Surrogate-model predictions

NbAu2(10-11) covered by Pt(111) was studied in surrogate r²SCAN+rVV10, where its work of separation equals 3.97 J/m².
Within surrogate r²SCAN+rVV10, MgSe2(100) covered by CdF2(111) is found to have a work of separation of 0.76 J/m².
BaHBr(001) covered by Sr2TiO4(001) was studied in surrogate r²SCAN+rVV10, where its work of separation equals 0.27 J/m².
Within surrogate r²SCAN+rVV10, P63/mmc Be(10-10) on P4/nmm ZrS(001) is found to have a work of separation of 1.84 J/m².
AlInN2(010) [wurtzite (10-10)] covered by monoclinic MoO2(010) was studied in surrogate r²SCAN+rVV10 (remark: this method failed a lab check: work of separation), where its work of separation equals 1.3 J/m².
Pnma Co2Si(101) on C2/m Ga2O3(100) was studied in surrogate r²SCAN+rVV10 (remark: this method failed a lab check: work of separation), where its work of separation equals 1.34 J/m².
SrS2(100) covered by CaZn2P2(10-11) was studied in surrogate r²SCAN+rVV10, where its work of separation equals 0.66 J/m².
Within surrogate r²SCAN+rVV10, Pt3Si(10-1) covered by ZrW2(110) is found to have a work of separation of 5.52 J/m².
Within surrogate r²SCAN+rVV10, Sr(10-10) covered by Sn(100) is found to have a work of separation of 1.58 J/m².
PbTe(100) covered by Nb3B4(001) was studied in surrogate r²SCAN+rVV10 (remark: this method failed a lab check: work of separation), where its work of separation equals 2.1 J/m².
Yb(100) covered by ThSe(100) was studied in surrogate r²SCAN+rVV10, where its work of separation equals 1.05 J/m².
YNi2(111) covered by HfC(100) was studied in surrogate r²SCAN+rVV10, where its work of separation equals 2.54 J/m².
MgTa2O6(100) covered by P(010) was studied in surrogate r²SCAN+rVV10, where its work of separation equals 0.25 J/m².
Co2Si-type Ni2Si(101) covered by Ca(111) was studied in surrogate r²SCAN+rVV10 (remark: this method has passed no lab check, and failed one on pairs that react), where its work of separation equals 2.55 J/m².
Within surrogate r²SCAN+rVV10, MoP(0001) covered by NbSb2(001) is found to have a work of separation of 3.96 J/m².
Within surrogate r²SCAN+rVV10, BaMg2As2(0001) covered by GaP(110) is found to have a work of separation of 0.83 J/m².